Predictions of a model fitted to DFT (not calculations)

compound  space group  system  method  VBM depth below vacuum [eV]
CsInSnBr6 (cesium indium tin bromide)  P312  (11-20) surface plane  ML-r²SCAN+rVV10  6.18